Machine-learning estimates, not calculations

According to ML-r²SCAN+rVV10, the Te(101̄0) [P3₁21]/Ba₂SnO₄(001) [I4/mmm] interface has a W_sep of 0.36 J/m2.

At the ML-r²SCAN+rVV10 level, the ScB₂(0001) [P6/mmm]/PdCoO₂(0001) [R3̄m] interface shows a W_sep of 6.6 J/m2.

According to ML-r²SCAN+rVV10, I4/mcm Pt3Ge(101) on Pmc21 AlGaN2(100) [wurtzite (11-20)] (remark: this method failed a lab check: work of separation) has a W_sep of 2.44 J/m2.

According to ML-r²SCAN+rVV10, the AgAlO₂(101̄0) [P6₃/mmc]/CaSe(100) [Fm3̄m] interface has a W_sep of 0.5 J/m2.

According to ML-r²SCAN+rVV10, the YRh₂(100) [Fd3̄m]/CrSb(101̄0) [P6₃/mmc] interface has a W_sep of 2.86 J/m2.

At the ML-r²SCAN+rVV10 level, the SrSi₆N₈(100) [Imm2]/B(101̄1) [R3̄m] interface shows a W_sep of 4.89 J/m2.

According to ML-r²SCAN+rVV10, the Co₂FeAl(100) [Fm3̄m]/Ag(100) [Fm3̄m] interface has a W_sep of 3.39 J/m2.

At the ML-r²SCAN+rVV10 level, the interface between RuAl(110) and YSi(111) (remark: this method has passed no lab check, and failed one on pairs that react) shows a W_sep of 3.08 J/m2.

According to ML-r²SCAN+rVV10, I4/mmm MoSi2(001) on F-43m CdSe(110) (remark: this method failed a lab check: work of separation) has a W_sep of 0.92 J/m2.

At the ML-r²SCAN+rVV10 level, the Ti₃SiC₂(101̄2) [P6₃/mmc]/NbSe₂(0001) [P6₃/mmc] interface shows a W_sep of 1.23 J/m2.

According to ML-r²SCAN+rVV10, the interface between Pb(111) and LiF(001) (remark: this method failed a lab check: a work of adhesion's change between two substrates) has a W_sep of 0.25 J/m2.

According to ML-r²SCAN+rVV10, the interface between W(110) and N-terminated Ta₂N(1̄21̄1) (remark: this method has passed no lab check, and failed one on pairs that react) has a W_sep of 4.56 J/m2.

At the ML-r²SCAN+rVV10 level, the Ba₂ZnBi₂(010) [Ibam]/K₃OI(110) [Pm3̄m] interface shows a W_sep of 0.35 J/m2.

At the ML-r²SCAN+rVV10 level, the TiSi(210) [Pnma]/Na₃OCl(100) [Pm3̄m] interface (remark: this method failed a lab check: work of separation) shows a W_sep of 1.3 J/m2.

According to ML-r²SCAN+rVV10, the Fe(110) [Im3̄m]/Ta₃B₂(100) [P4/mbm] interface has a W_sep of 4.99 J/m2.

According to ML-r²SCAN+rVV10, Pm-3m BaNbO3(100) on Pm-3m PrCd(100) has a W_sep of 2.04 J/m2.

At the ML-r²SCAN+rVV10 level, the NbPd₃(112) [I4/mmm]/TiAl₃(112) [I4/mmm] interface shows a W_sep of 4.22 J/m2.

According to ML-r²SCAN+rVV10, P63/mmc AuSn(0001) on R-3m TlSbTe2(0001) (remark: this method failed a lab check: work of separation) has a W_sep of 0.7 J/m2.

According to ML-r²SCAN+rVV10, the Fe₄N(100) [Pm3̄m]/ScB₂(112̄0) [P6/mmm] interface has a W_sep of 4.81 J/m2.

According to ML-r²SCAN+rVV10, I41/amd Sn(101) on Fd-3m YIr2(111) has a W_sep of 3.3 J/m2.

At the ML-r²SCAN+rVV10 level, the PtSn(101̄0) [P6₃/mmc]/Cr₃C₂(001) [Pnma] interface shows a W_sep of 2.65 J/m2.

According to ML-r²SCAN+rVV10, the Ge₂Sb₂Te₅(0001) [P3̄m1]/Ba₂ZnBi₂(110) [Ibam] interface has a W_sep of 0.46 J/m2.

At the ML-r²SCAN+rVV10 level, P4/mcc TaTe4(100) on I4/mcm Co2B(110) shows a W_sep of 1.87 J/m2.

According to ML-r²SCAN+rVV10, the GdGaO₃(001) [Pnma]/SnNb₂O₆(100) [C2/c] interface has a W_sep of 0.53 J/m2.

According to ML-r²SCAN+rVV10, the Cr(100) [Im3̄m]/Cu₂ZnSiTe₄(001) [I4̄2m] interface (remark: this method failed a lab check: work of separation) has a W_sep of 1.8 J/m2.

At the ML-r²SCAN+rVV10 level, I41/amd Mo2N(001) on P4132 Mo3Al2C(100) shows a W_sep of 4.44 J/m2.

At the ML-r²SCAN+rVV10 level, the Cu(100) [Fm3̄m]/ZrPtGe(001) [Pnma] interface shows a W_sep of 3.35 J/m2.

According to ML-r²SCAN+rVV10, the GaP(100) [F4̄3m]/Bi₂TeO₅(100) [Aem2] interface has a W_sep of 0.69 J/m2.

According to ML-r²SCAN+rVV10, the WO₃(001) [P4/nmm]/HfO₂(100) [P4₂/nmc] interface has a W_sep of 0.6 J/m2.

According to ML-r²SCAN+rVV10, the In(001) [I4/mmm]/YB₂(101̄0) [P6/mmm] interface has a W_sep of 2.42 J/m2.

According to ML-r²SCAN+rVV10, the ScPt₃(111) [Pm3̄m]/ZnF₂(101) [P4₂/mnm] interface (remark: this method failed a lab check: work of separation) has a W_sep of 1.35 J/m2.

At the ML-r²SCAN+rVV10 level, the ZrRu(100) [Pm3̄m]/RuO₂(100) [P4₂/mnm] interface shows a W_sep of 5.36 J/m2.